These calculated values have been blurred a little, so none is exact.

Estimated pair binding energy for neutral pair from neutral constituents (isolated defects minus complex) for Te on Sb's site next to a vacancy of Ga in zinc-blende GaSb (F-43m) (approximate DFT-HSE06): 1.2 eV.
The approximate HSE06 + spin-orbit coupling prediction for the conduction band step from Ge to GaAs₀.₈₁₂₅P₀.₁₈₇₅ of the Ge/GaAs₀.₈₁₂₅P₀.₁₈₇₅ heterojunction, strained to GaP₀.₅₆₂₅Sb₀.₄₃₇₅ (110) (remark: this method failed a lab check: barrier for electrons) is about 0.28 eV.
Within approximate DFT-r2SCAN, the migration barrier for 3D percolation for vacancy-mediated La diffusion on the Sc sublattice in scandium(III) oxide (#206, bixbyite, q=-3) comes to about 2.66 eV.
The table lists the approximate DFT-r2SCAN E(impurity at interface) − E(impurity in bulk Si) for Na as an interstitial at the interface of Si on Si0.75Ge0.25(001) (1.66×10¹⁴ per cm²) (remark: the alloy is an ordered stand-in) as -0.14 eV.
For the energy of the highest saddle point for an impurity jump for vacancy-mediated N diffusion on the O sublattice in strontium titanium oxide (#140, tetragonal, q=+1) (remark: The test that the top is a first-order saddle didn't settle), the approximate DFT-r2SCAN value is 1.4 eV.
